Machine-learning estimates, not calculations

Calculations on cubic Mo3Si(100) grown on antifluorite Ir2P(111) with ML-estimated r2SCAN+rVV10 yield an ideal work of separation (W_sep) of 4.64 J/m2.
Calculations on bcc Li(110) grown on tetragonal Co2B(101) with ML-estimated r2SCAN+rVV10 yield an ideal work of separation (W_sep) of 2.61 J/m2.
Calculations on the Ca(001)/B-terminated aluminium diboride-type MgB2(10−14) interface with ML-estimated r2SCAN+rVV10 (remark: this method has passed no lab check, and failed one on pairs that react) yield a separation work of 1.92 J/m2.
With ML-estimated r2SCAN+rVV10, we obtain for CaCu5-type ThIr5(11-21) grown on rhombohedral RbLaSe2(0001) (remark: this method failed a lab check: work of separation) an ideal work of separation (W_sep) of 0.46 J/m2.